Surrogate-model predictions

Task: estimate the surrogate r2SCAN+rVV10 result for the Nb(110)/RuO2(100) (rutile structure) interface (remark: this method has passed no lab check, and failed one on pairs that react).
Answer: reversible work per unit area to separate the interface into two free surfaces 4.9 J/m²

Q: What does surrogate r2SCAN+rVV10 give for a film of hexagonal AlN(11-20) on M'-type GdTaO4(001)?
A: The work per unit area to separate the interface into two free surfaces is 3.01 J/m².

Q: What does surrogate r2SCAN+rVV10 give for Fd-3m LaRu2(110) on F-43m ScNiBi(110) (remark: this method failed a lab check: work of separation)?
A: The work per unit area to separate the interface into two free surfaces is 2.49 J/m².

Q: What does surrogate r2SCAN+rVV10 give for a film of tetragonal Mo2B(211) on TaN(10-11) (P-6m2)?
A: The work per unit area to separate the interface into two free surfaces is 4.93 J/m².

Q: What does surrogate r2SCAN+rVV10 give for a film of hexagonal Ta3AlC2(0001) on trigonal ZrS2(0001) (remark: this method failed a lab check: work of separation)?
A: The work per unit area to separate the interface into two free surfaces is 2.12 J/m².

Task: estimate the surrogate r2SCAN+rVV10 result for a film of tetragonal AgGaSe2(101) on half-Heusler LiAlSi(110).
Answer: work per unit area to separate the interface into two free surfaces 1.03 J/m²

Q: What does surrogate r2SCAN+rVV10 give for a film of tetragonal Hf3Si2(110) on trigonal MgBr2(0001) (remark: this method failed a lab check: work of separation)?
A: The work per unit area to separate the interface into two free surfaces is 0.48 J/m².

Task: estimate the surrogate r2SCAN+rVV10 result for Pbam Y4C5(110) on R-3m RbErO2(10-14) (remark: this method failed a lab check: work of separation).
Answer: work per unit area to separate the interface into two free surfaces 1.06 J/m²

Q: What does surrogate r2SCAN+rVV10 give for Pm-3m LuMg(100) on I-42d CaGeN2(110) (remark: this method failed a lab check: work of separation)?
A: The work per unit area to separate the interface into two free surfaces is 3.3 J/m².

Task: estimate the surrogate r2SCAN+rVV10 result for a film of NaCl-type PaAs(100) on cubic MgAu(100).
Answer: work per unit area to separate the interface into two free surfaces 1.84 J/m²

Q: What does surrogate r2SCAN+rVV10 give for Sn(100) on Sr2TiO4(001) (K2NiF4 structure) (remark: this method failed a lab check: a work of adhesion's change between two substrates)?
A: The reversible work per unit area to separate the interface into two free surfaces is 0.66 J/m².

Task: estimate the surrogate r2SCAN+rVV10 result for a film of orthorhombic LiC(112) on tetragonal BiOBr(001).
Answer: work per unit area to separate the interface into two free surfaces 0.35 J/m²